Learned estimates of DFT results (not calculations)

ML-r2SCAN+rVV10 predicts that double-layer TaOsTe₄ (remark: this method failed a lab check) has an energy per unit area required to separate the layers of 0.364 J m-2.
ML-r2SCAN+rVV10 predicts that TiN(001) bonded to baddeleyite-structured HfO₂(001) (remark: this method failed a lab check) has a reversible work per unit area to separate the interface into two free surfaces of 1.40 J m-2.
ML-HSE06 with spin-orbit coupling where it matters, averaged at 300 K, over all directions gives ZnTeO3 in P21/c an average effective mass of holes with the HSE06 hybrid functional of 3.23 m_0.
ML-DD-RSH-CAM predicts that chlorine replacing selenium in InGeSe in R-3m, No. 166 (remark: further charges may be stable) has an ε(1+/0) − Ev of 0.90 eV.